| compound | symmetry | case | method | remark | (+/0) charge transition level above the VBM [eV] |
|---|---|---|---|---|---|
| BiCaVO$_5$ | P2$_1$/c | Bi monovacancy | ML-r²SCAN with HSE06 band edges | further charges may be stable | 1.35 |